Estimated by a model fitted to DFT

Within surrogate HSE06, interstitial Cr next to interstitial H in monoclinic HfO2 in P21/c is found to have a binding energy (positive if they attract) (Cr_i(+4) + H_i(+1) → Cr_i–H_i(+5)) of -0.68 eV.